Surrogate-model predictions

compound & space group & case & theory & remark & result \\
\hline
3C-SiC & - & diffusion of C-site In via C vacancies, singly negative & surrogate HSE06 & - & migration barrier 6.12 eV \\
monoclinic HfO2 & P21/c & Lu on Hf's site next to interstitial O & estimated HSE06 & - & binding energy (positive if they attract) (Lu_Hf(-1) + O_i(-2) → Lu_Hf–O_i(-3)) -0.13 eV \\
θ-Al2O3 & C2/m & Ge on Al's site next to Re on Al's site & ML-HSE06 & shallow levels aren't counted & transition level above valence band (-1/-2) 6.06 eV \\
diamond cubic Si & Fd-3m & F on Si's site next to interstitial Si & ML-estimated HSE06 & - & binding energy (positive if they attract) (F_Si(0) + Si_i(0) → F_Si–Si_i(0)) 4.17 eV \\
monoclinic ZrO$_2$ & - & W-Li pair (W$_\text{Zr}$–Li$_\text{i}$) & surrogate HSE06 & - & binding energy (positive if they attract) (W_Zr(-1) + Li_i(+1) → W_Zr–Li_i(0)) 0.47 eV \\
cubic C & Fd$\bar{3}$m & Si-Sn pair (Si$_\text{C}$–Sn$_\text{C}$) & ML-HSE06 & - & binding energy (positive if they attract) (Fermi level at mid-gap) -3.18 eV \\
β-Ga$_2$O$_3$ & C2/m & Be-O pair (Be$_\text{Ga}$–O$_\text{i}$) & surrogate HSE06 & shallow levels aren't counted & transition level above valence band (-1/-3) 3.87 eV \\
β-Si$_3$N$_4$ & - & P-Si pair (P$_\text{N}$–Si$_\text{N}$) & estimated HSE06 & shallow levels aren't counted & transition level above valence band (-1/-3) 5.41 eV \\
wurtzite GaN & - & vacancy-Cr pair (V$_\text{Ga}$–Cr$_\text{i}$) & ML-HSE06 & - & binding energy (positive if they attract) (Fermi level at the conduction band's bottom) 3.51 eV \\